Nb₂B₃(111) deposited on ZnSe(110)
functional: ML-r2SCAN+rVV10
remark: this method failed a lab check
ideal work of separation (W_sep): 1.32 J m-2